Q: What does ML-r²SCAN give for tetragonal B$_2$HfScTa$_2$ [P4/nmm]?
A: The minimum unscreened plasma energy over polarizations is 2.8 eV.

Task: estimate the ML-r²SCAN result for tetragonal Au$_3$Sc$_4$Sn [I4/mmm].
Answer: imaginary part of the relative permittivity at 633 nm 13

Task: estimate the ML-r²SCAN result for cubic BiFeTa [F$\bar{4}$3m].
Answer: energy offset between the first and second valence bands 0.00 eV

Task: estimate the ML-r²SCAN+rVV10 result for iridium(001) on a B-type pentoxide-structured niobium pentoxide (110) substrate.
Answer: metal–substrate distance 1.9 Å

Task: estimate the ML-r²SCAN+rVV10 result for rhombohedral AgSe$_2$Y [R$\bar{3}$m].
Answer: hole mass parallel to the c-axis 0.4 mₑ

Task: estimate the ML-r²SCAN result for tetragonal InPt$_3$Si$_4$Y$_2$ [P$\bar{4}$m2].
Answer: cohesive energy E$_c$ including the spin-orbit interaction 5.4 eV per atom

Q: What does ML-r²SCAN+rVV10 give for CoAl(110) on Ta2Si(112) (CuAl2 structure) (remark: this method failed a lab check)?
A: The W$_{adh}$ (upper limit 2 × metal surface energy) is 3.9 J/m2.

Task: estimate the ML-r²SCAN result for orthorhombic AuNb$_3$Si$_2$TaV$_3$W$_4$ [Cmmm].
Answer: ρ × λ (worst axis) 22 ×10⁻¹⁶ Ω m²